Estimated by a model fitted to DFT

Cu(111) [Fm-3m]/MgTe(10-10) [P63mc] junction | ML-estimated r2SCAN+rVV10 (remark: this method failed a lab check: work of separation) | work of separation W_sep: 1.11 J m-2
In(110) [I4/mmm]/ErMg(110) [Pm-3m] junction | ML-estimated r2SCAN+rVV10 | work of separation W_sep: 2.01 J m-2
Ti5Si4(001) [P41212]/Sr2Nb5O9(001) [P4/mmm] junction | ML-estimated r2SCAN+rVV10 | work of separation W_sep: 1.97 J m-2
Rh2P(100) [Fm-3m]/CrO2(100) [P42/mnm] junction | ML-estimated r2SCAN+rVV10 | work of separation W_sep: 2.41 J m-2
MoP(0001) [P-6m2]/CuAl2(101) [I4/mcm] junction | ML-estimated r2SCAN+rVV10 | work of separation W_sep: 4.06 J m-2
ScPt3(111) [Pm-3m]/Nb4AlC3(0001) [P63/mmc] junction | ML-estimated r2SCAN+rVV10 | work of separation W_sep: 4.75 J m-2
Ru7B3(10-10) [P63mc]/ScB2(10-11) [P6/mmm] junction | ML-estimated r2SCAN+rVV10 | work of separation W_sep: 4.3 J m-2
P63/mmc NiAs(10-11) on P63mc InN(10-10) | ML-estimated r2SCAN+rVV10 (remark: this method failed a lab check: work of separation) | work of separation W_sep: 2.22 J m-2
Ta2Ni(110) [I4/mcm]/PtGe2(110) [Pnnm] junction | ML-estimated r2SCAN+rVV10 | work of separation W_sep: 4.11 J m-2
TiAl(001) [P4/mmm]/PtS(101) [P42/mmc] junction | ML-estimated r2SCAN+rVV10 (remark: this method failed a lab check: work of separation) | work of separation W_sep: 3.88 J m-2
NbRh3(110) [Pm-3m]/AuSn(0001) [P63/mmc] junction | ML-estimated r2SCAN+rVV10 | work of separation W_sep: 3.39 J m-2
Bi(01-12) [R-3m]/MoP2(010) [Cmc21] junction | ML-estimated r2SCAN+rVV10 | work of separation W_sep: 1.01 J m-2